Within ML-r²SCAN+rVV10, the cubic OsSi (100)/zinc-blende ZnTe (110) interface (remark: this method failed a lab check) is found to have a work of separation of 1.42 J/m².

Within ML-r²SCAN+rVV10, the (Se_La + La_Se) defect complex in orthorhombic LaSe5 [Cmcm] (charge: 0) is found to have an energy cost of swapping two nearby atoms of 2.01 eV.

Li2CuAg2Mo3AuSe12 [P21/m] was studied in ML-r²SCAN+rVV10, where its formation enthalpy equals -0.50 eV per atom.

Mg14ZnMnS16 [Pmmm] was studied in ML-r²SCAN+U, where its rigidity modulus equals 57 GPa.

Within ML-r²SCAN, quasi-harmonic to first order, triclinic Nd7CO10 [P-1] is found to have an αV/3 at 300 K (r2SCAN) of 8.6 ×10⁻⁶ K⁻¹.

Within ML-SCAN, trigonal RaPbTeO6 [P312] is found to have a formation enthalpy of -1.59 eV per atom.

cubic InMgPtRe [F-43m] was studied in ML-DFT-r2SCAN, where its ωp equals 4.73 eV.

triclinic Ba3La3Cd9Ga5Rh3 [P1] was studied in ML-DFT-r2SCAN, where its ωp equals 2.43 eV.

Within ML-DFT-r2SCAN, Bi3Ni on amorphous Al2O3 (remark: a learned potential made the glass; this method failed a lab check) is found to have an effective gate work function φm,eff of 4.34 eV.

a-Ga–As–Sb–Se (3 at.% Ga, 33 at.% As, 28 at.% Sb and 36 at.% Se) was studied in ML-r²SCAN+D3 (remark: a learned potential made the glass), where its estimated bandgap energy with band tails omitted equals 1.30 eV.

a-TaPAlHfOx (Ta:P:Al:Hf = 51:30:15:4) was studied in ML-DFT-r2SCAN (remark: a learned potential made the glass), where its static relative permittivity equals 10.4.

hexagonal La4Bi2S9 [P6_1] was studied in ML-DFT-HSE06, where its estimated band gap equals 2.50 eV.